Approximate values: calculated results with some random noise added.

Next is crystalline NbTaN2 on Al2O3, interfacial oxygen 4.5 nm⁻² (remark: a learned potential made the glass), where approximate r²SCAN puts the unrelaxed work of separation at 3.4 J m⁻².
The approximate r²SCAN functional places the unrelaxed work of separation for crystalline Zr3AlC4 on HfSiO4, interfacial oxygen 7 nm⁻² (remark: a learned potential made the glass) at about 1.57 J m⁻².
Approximate r2SCAN+rVV10 puts the unrelaxed work of separation W_sep for the Zn (10-10)–1L ZrSe2 interface at about 1.3 J m⁻².
Approximate r²SCAN | W3Be on HfO2 (remark: a learned potential made the glass) | unrelaxed work of separation | 3.32 J m⁻²
Property: unrelaxed work of separation W_sep; system: the W (110)–1L BiOI interface; approximate r2SCAN+rVV10 value: 1.1 J m⁻².
Checked the approximate r2SCAN+rVV10 unrelaxed work of separation W_sep for the ZrC (100)–1L HfS2 interface and got 0.95 J m⁻².
What does approximate r²SCAN give for the unrelaxed work of separation of crystalline Mo3Ag on HfO2, interfacial oxygen 7 nm⁻² (remark: a learned potential made the glass)? 2.03 J m⁻².
We consider the TaS2–1L SnS2 interface, for which the approximate r2SCAN+rVV10 unrelaxed work of separation W_sep is about 0.22 J m⁻².
Turning to the NbN (100)–1L ZrS3 interface (remark: the sheet didn't stay whole), the approximate r2SCAN+rVV10 unrelaxed work of separation W_sep amounts to 2.6 J m⁻².
Result for largely disordered CaZr on HfO2, interfacial oxygen 4.5 nm⁻² (remark: a learned potential made the glass), approximate r²SCAN level, unrelaxed work of separation: about 3.97 J m⁻².
For monolayer phosphorene on Al(111), the approximate r2SCAN+rVV10 unrelaxed work of separation W_sep is 0.47 J m⁻².
The table lists the approximate r2SCAN+rVV10 unrelaxed work of separation W_sep for the Ti2CCl2–1L phosphorene interface as about 0.11 J m⁻².
For monolayer SnSe on V(100) (remark: the sheet didn't stay whole), approximate r2SCAN+rVV10 gives the unrelaxed work of separation W_sep as about 4.51 J m⁻².
The entry for Zr3In on HfO2 (remark: a learned potential made the glass) records the approximate r²SCAN unrelaxed work of separation as 2.56 J m⁻².
Evaluating the unrelaxed work of separation W_sep for the Al (111)–1L Bi2Se3 interface with approximate r2SCAN+rVV10 gives 0.93 J m⁻².
Modelling monolayer Sb2Te3 on Rh(111) with approximate r2SCAN+rVV10, one finds that the unrelaxed work of separation W_sep is 1.70 J m⁻².
Entry for crystalline Hf on amorphous HfSiO4 with 7 O/nm² between them (remark: a learned potential made the glass): approximate r²SCAN unrelaxed work of separation = about 2.09 J m⁻².
Entry for Tl3Nb on amorphous SiO2 (remark: a learned potential made the glass): approximate r²SCAN unrelaxed work of separation = about 0.55 J m⁻².
